crystal & space group & functional & bulk modulus [GPa] \\
\hline
Zr$_2$S & P$\bar{3}$m1 & ML-PBEsol & 129 \\